ML-r²SCAN+rVV10 with HSE06 band edges predicts that Ir (111) on top of CaTiO3 (001) has an electron barrier height of 0.6 eV.
ML-r2SCAN predicts that Cs7In7Hg7AsRhSe22 (space group C2/c) (temperature: 300) has an average lattice thermal conductivity κL at 300 K without isotope scattering (Boltzmann transport equation, r2SCAN) of 0.24 W/(m·K).
ML-r²SCAN+rVV10 gives Co (0001) on top of NaCl (110) (remark: this method failed a lab check) an interfacial cleavage energy of 0.6 J m-2.
ML-r2SCAN gives amorphous La78Ta22 oxynitride with 15% N (remark: a learned potential made the glass) an estimated electronic gap counting tail states of 3.2 eV.